Surrogate-model predictions for real and hypothetical materials (not first-principles results)

- monoclinic Y2MoO6 (010) on top of tetragonal ZnF2 (100): ML-r2SCAN+rVV10 with HSE06 band edges ΔEv (Y2MoO6 relative to ZnF2) 1.9 eV
- Sb2Sn3Te6 (R-3m), (0001)-oriented surface: ML-r²SCAN Ead of H using r²SCAN 1.1 eV